# Machine-learning estimates for real and hypothetical materials (not simulated directly)

La6CP2 in P21/c, neutral La vacancy defect, lanthanum chemical potential at its upper limit
functional: ML-r2SCAN
defect formation enthalpy ΔH_f: 1.66 eV

TiW2 in Fddd, neutral Ti vacancy, Ti-rich
functional: ML-r2SCAN
defect formation enthalpy ΔH_f: 3.65 eV

Ta6NiSb2 (tantalum nickel antimonide) in P-62m, neutral Sb vacancy defect, antimony chemical potential at its upper limit
functional: ML-r2SCAN
defect formation enthalpy ΔH_f: 3.27 eV

SrAl12S19 (strontium aluminum sulfide) in P63/mmc, neutral S vacancy defect, sulfur chemical potential at its upper limit
functional: ML-r2SCAN
defect formation enthalpy ΔH_f: 3.22 eV

Ho(TeO3)Cl in Pnma, neutral O vacancy defect, oxygen chemical potential at its upper limit
functional: ML-r2SCAN
defect formation enthalpy ΔH_f: 3.37 eV

U2Cr3Si in P-6m2, neutral U vacancy, U-rich
functional: ML-r2SCAN
defect formation enthalpy ΔH_f: 2.59 eV

ThSn6W2 in Cmcm, neutral Sn vacancy, Sn-rich
functional: ML-r2SCAN
defect formation enthalpy ΔH_f: 1.16 eV

C2H10Ce2F10N2 in C2/c, neutral H vacancy defect, hydrogen chemical potential at its upper limit
functional: ML-r2SCAN+rVV10
defect formation enthalpy ΔH_f: 1.13 eV

Bi2Mg10Te7 (bismuth magnesium telluride) in Imm2, neutral Bi vacancy defect, bismuth chemical potential at its upper limit
functional: ML-r2SCAN
defect formation enthalpy ΔH_f: 2.89 eV

MoAlN in Cmcm, neutral Al vacancy, Al-rich
functional: ML-r2SCAN
defect formation enthalpy ΔH_f: 1.43 eV

Hf4GaAs5O22 in Pmm2, neutral As vacancy, As-rich
functional: ML-r2SCAN
defect formation enthalpy ΔH_f: 9.22 eV

Ag-Sn compound AgSn4 in P4/nbm, neutral Sn vacancy defect, tin chemical potential at its upper limit
functional: ML-r2SCAN
defect formation enthalpy ΔH_f: 0.32 eV

W5Mo2C7 (tungsten molybdenum carbide) in C2, neutral C vacancy defect, carbon chemical potential at its upper limit
functional: ML-r2SCAN
defect formation enthalpy ΔH_f: 1.87 eV

BaRh5S8 (barium rhodium sulfide) in I-4, neutral S vacancy defect, sulfur chemical potential at its upper limit
functional: ML-r2SCAN
defect formation enthalpy ΔH_f: 2.16 eV

Cs4SnGe2Pt3Se12 in Cmcm, neutral Se vacancy defect, selenium chemical potential at its upper limit
functional: ML-r2SCAN+rVV10
defect formation enthalpy ΔH_f: 1.44 eV

Na3TaO4 (sodium tantalum oxide) in P2/c, neutral O vacancy defect, oxygen chemical potential at its upper limit
functional: ML-r2SCAN+rVV10
defect formation enthalpy ΔH_f: 6.61 eV